Task: estimate the ML-HSE06 result for MgCaO₃ (#167).
Answer: predicted band gap 5.23 eV

Task: estimate the ML-r2SCAN result for ZrO₂-doped SiO₂ glass (15 mol% ZrO₂) (remark: a learned potential made the glass).
Answer: static dielectric constant 4.92

Task: estimate the ML-r2SCAN result for a neutral Pt monovacancy (VPt) in Pt₂Ge (#6) (at the Pt-rich extreme).
Answer: formation energy 0.50 eV

Q: What does ML-r2SCAN give for a single In ↔ Ge site swap in Sr₃In₈Ge₃ (#58) (charge: 0)?
A: The energy to exchange two nearby atoms is 0.20 eV.

Q: What does ML-r2SCAN+rVV10 give for gadolinium titanate (110) [Fd3̄m]/barium disilicate (100) [Pnma] (remark: this method failed a lab check)?
A: The work of separation is 0.90 J/m².

Task: estimate the ML-r2SCAN+U and HSE06 result for NiTaSbO₆ (#102).
Answer: static dielectric constant 16.0

Task: estimate the ML-r2SCAN+D3 result for Ge₄₅Se₃₅Si₁₂Sb₈ glass (remark: a learned potential made the glass).
Answer: predicted gap without tail states 1.29 eV

Q: What does ML-r2SCAN give for Zr₃Cu₄Ge₆ (#139)?
A: The predicted band gap is 0.00 eV.